Surrogate-model predictions

When zinc-site indium next to zinc-site silicon (InZn–SiZn) in sphalerite (zinc sulfide) is calculated with ML-predicted DFT-HSE06, the binding energy of the complex (> 0 is attractive) for In_{Zn}⁺ + Si_{Zn}⁰ -> (In_{Zn}-Si_{Zn})⁺ is 0.38 eV.